Neural-network predictions for possibly hypothetical materials.

Q: What does ML-r2SCAN with HSE06's shift give for a-ZrO$_2$-Ta$_2$O$_5$-BaO (molar ratio 51.8:17.6:30.6) (remark: a learned potential made the glass; this method failed a lab check)?
A: The estimated Tauc band gap is 5.12 eV.

Task: estimate the ML-r2SCAN with HSE06's shift result for a-Te$_{42}$Se$_{29}$Ge$_{15}$Sb$_{14}$ (remark: a learned potential made the glass; this method failed a lab check).
Answer: estimated Tauc band gap 0.90 eV

Q: What does ML-r2SCAN with HSE06's shift give for a-Te$_{60}$Sb$_{31}$In$_9$ (remark: a learned potential made the glass; this method failed a lab check)?
A: The estimated Tauc band gap is 0.71 eV.

Task: estimate the ML-r2SCAN with HSE06's shift result for a-SiO$_2$-La$_2$O$_3$-ZrO$_2$ (molar ratio 76.8:13:10.2) (remark: a learned potential made the glass; this method failed a lab check).
Answer: estimated Tauc band gap 6.13 eV

Task: estimate the ML-r2SCAN with HSE06's shift result for a-SnO$_2$-WO$_3$ (molar ratio 73:27) (remark: a learned potential made the glass; this method failed a lab check).
Answer: estimated Tauc band gap 3.41 eV

Q: What does ML-r2SCAN with HSE06's shift give for a-Na$_2$O-B$_2$O$_3$-HfO$_2$ (molar ratio 77.1:13.3:9.5) (remark: a learned potential made the glass; this method failed a lab check)?
A: The estimated Tauc band gap is 3.74 eV.

Q: What does ML-r2SCAN with HSE06's shift give for amorphous Ni49Hf30Ti16Y5 oxide (remark: a learned potential made the glass; this method failed a lab check)?
A: The estimated Tauc band gap is 4.23 eV.

Q: What does ML-r2SCAN with HSE06's shift give for a-SiO$_2$-Al$_2$O$_3$-P$_2$O$_5$ (molar ratio 81.7:13:5.3) (remark: a learned potential made the glass; this method failed a lab check)?
A: The estimated Tauc band gap is 7.09 eV.

Task: estimate the ML-r2SCAN with HSE06's shift result for a-Hf$_{0.57}$Al$_{0.31}$Zr$_{0.12}$O$_{0.74}$N$_{0.74}$ (remark: a learned potential made the glass; this method failed a lab check).
Answer: estimated Tauc band gap 3.38 eV

Task: estimate the ML-r2SCAN with HSE06's shift result for amorphous Al86Si14 oxynitride with 16% N (remark: a learned potential made the glass; this method failed a lab check).
Answer: estimated Tauc band gap 5.20 eV

Q: What does ML-r2SCAN with HSE06's shift give for a-Si$_{0.41}$Na$_{0.3}$Y$_{0.29}$O$_{1.02}$N$_{0.26}$ (remark: a learned potential made the glass; this method failed a lab check)?
A: The estimated Tauc band gap is 4.73 eV.

Task: estimate the ML-r2SCAN with HSE06's shift result for amorphous In oxynitride with 55% N (remark: a learned potential made the glass; this method failed a lab check).
Answer: estimated Tauc band gap 1.43 eV

Q: What does ML-r2SCAN with HSE06's shift give for a-Si$_{58}$As$_{19}$Te$_{16}$Se$_7$ (remark: a learned potential made the glass; this method failed a lab check)?
A: The estimated Tauc band gap is 1.15 eV.

Q: What does ML-r2SCAN with HSE06's shift give for a-Al$_2$O$_3$-SiO$_2$-Na$_2$O (molar ratio 46.1:43.8:10.2) (remark: a learned potential made the glass; this method failed a lab check)?
A: The estimated Tauc band gap is 5.86 eV.

Q: What does ML-r2SCAN with HSE06's shift give for a-GeO$_2$-HfO$_2$-TiO$_2$-Bi$_2$O$_3$ (molar ratio 58.3:24:13.5:4.2) (remark: a learned potential made the glass; this method failed a lab check)?
A: The estimated Tauc band gap is 4.54 eV.

Q: What does ML-r2SCAN with HSE06's shift give for a-Si$_{0.76}$Zr$_{0.24}$O$_{0.8}$N$_{0.8}$ (remark: a learned potential made the glass; this method failed a lab check)?
A: The estimated Tauc band gap is 3.74 eV.